| Compound | Space group | Case | Functional | Heat of solution from its element [eV] |
|---|---|---|---|---|
| W | Pm-3n | dilute Sr solute | ML-r2SCAN | 6.5 |